Formula & Symmetry & Case & Theory & Remark & Result \\
\hline
La4N2STe2 & C2/m & - & ML-r²SCAN+rVV10 & without LO-TO splitting & highest zone-center phonon 556 cm-1 \\
amorphous 57ZnO–39GeO2–4PbO (mol%) & - & - & ML-r2SCAN & a learned potential made the glass & static dielectric constant 11.3 \\
Ba2K3Li3S11Zr3 & I-42m & - & ML-r²SCANh & - & formation energy -1.84 eV/atom \\
La5Sn3Ru2W & I-4m2 & - & ML-r2SCAN & - & predicted band gap 0.00 eV \\
OsY in contact with HfO2, interfacial oxygen 7 nm⁻² & - & - & ML-r2SCAN & a learned potential made the glass; this method failed a lab check & effective work function 3.46 eV \\
IrOTi3 & Cmcm & - & ML-r2SCAN & without LO-TO splitting & highest zone-center phonon 505 cm-1 \\
AlCo3NiSi3 & P21 & neutral vacant Si site, Si-rich chemical potentials & ML-r2SCAN & - & formation energy 2.09 eV \\
CrGeTeO8 & C2221 & Cr on Te's site & ML-r²SCAN with HSE06 band edges & further charges may be stable & transition level above valence band (+1/0) 1.02 eV \\
Pr2Co3Ni3B4 & Pm & - & ML-r2SCAN & 4f levels left out & predicted band gap 0.00 eV \\
As26Ga27N & P1 & Mg-on-Ga substitution & ML-HSE06 & further charges may be stable & transition level above valence band (0/-1) 0.02 eV \\
tetragonal double perovskite strontium zinc tungstate & - & W-on-Zn antisite, growth conditions giving the lowest defect formation energy & ML-r²SCAN with HSE06 band edges & further charges may be stable & formation energy with Fermi level in mid gap -2.31 eV \\
Al2MnSb & Cmcm & - & ML-r²SCAN, quasi-harmonic to first order & - & mean linear thermal expansion at 300 K by r2SCAN 19.5 10⁻⁶/K \\
C4F6Hg & P-1 & - & ML-r2SCAN & - & electronic permittivity 2.49 \\
β-Al0.5In0.25Ga1.25O3/β-(Al0.375Ga0.625)2O3 interface grown on β-AlGaO3(010) & - & - & an ML model of a dielectric-dependent hybrid with spin–orbit coupling & this method failed a lab check & hole barrier from the first layer into the second 0.13 eV \\
a-W17As8Te75 & - & - & ML-r2SCAN & a learned potential made the glass & static dielectric constant 24.8 \\
Gd2IrO6 & P321 & O self-interstitial, growth conditions giving the lowest defect formation energy & ML-r²SCAN with HSE06 band edges & further charges may be stable & formation energy with Fermi level in mid gap 2.18 eV \\
Cl8FPu2 & P-1 & vacant Pu site, growth conditions giving the lowest defect formation energy & ML-r²SCAN with HSE06 band edges & further charges may be stable & formation energy with Fermi level in mid gap 3.64 eV \\
AsGaSZn(001) surface & R3m & from the bulk band edges & ML-r2SCAN & - & ionization potential 4.86 eV \\
AuZn in contact with InAlP2(110) & - & - & ML-r2SCAN & - & interface energy 0.62 J/m² \\
Cr6VW & Pmm2 & - & ML-r2SCAN & - & formation energy 0.11 eV/atom \\
AlAsSb (Sb fraction 0.125)/AlAsP (P fraction 0.8125) interface grown on InP(001) & - & - & ML-HSE06 with spin–orbit coupling & this method failed a lab check & hole barrier from the first layer into the second 0.32 eV \\
1L ZrSe2/Ag(100) & - & - & ML-r²SCAN+rVV10 with HSE06 band edges & this method failed a lab check & electron barrier 0.23 eV \\
Al2O6Te & Pnnm & - & ML-r2SCAN & - & electron effective mass 0.51 m_e \\
CsF9MgPdSc & R3 & - & ML-r2SCAN & - & hole mass 34 m_e \\
K2NaGaO3 & Cmme & interstitial O & ML-r²SCAN with HSE06 band edges & further charges may be stable & transition level above valence band (0/-1) 2.66 eV \\
a-Si0.45Sc0.31Al0.24O0.863N0.575 & - & - & an ML model of a learned potential & - & density 3.13 g/cm³ \\
CGa2Li2NaO6 & Cmc21 & - & ML-r²SCAN+rVV10 & - & bulk modulus 68 GPa \\
hexagonal Zn(10-10) on top of chalcopyrite AgInTe2(110) & - & - & ML-r²SCAN+rVV10 with HSE06 band edges & this method failed a lab check & electron barrier 0.13 eV \\
trigonal CaCd2As2(10-11)/t-ZrO2(100), fit 2 & - & - & ML-r²SCAN+rVV10 with HSE06 band edges & - & valence offset (film less substrate) 3.75 eV \\
CaSiO3 & Pm-3m & N on O's site, in the growth that favours it most & ML-r²SCAN with HSE06 band edges & further charges may be stable & formation energy with Fermi level in mid gap 1.86 eV \\
Al0.4375Ga0.5625Sb/In0.3125Ga0.6875As on GaSb(001) & - & - & ML-HSE06 with spin–orbit coupling & this method failed a lab check & hole barrier from the first layer into the second 0.14 eV \\
tetragonal Ba2ZrO4(001)/cubic C(110) junction & - & - & ML-r²SCAN+rVV10 & this method failed a lab check & work of separation 0.61 J/m² \\